These calculated values have been blurred a little, so none is exact

When interstitially diffusing Hf carrying total charge +4 in Y2O3 in Ia-3 (bixbyite) is calculated with approximate HSE06 (remark: r2SCAN's barrier changed by -0.49 eV from the smaller supercell to the larger, so it may not be converged in the cell's size; In r2SCAN a form with the displaced host atom further from the guest, or the host further rearranged, lies up to 0.4 eV below the lowest compact form), the rate-limiting migration barrier (in all three dimensions) is 1.74 eV.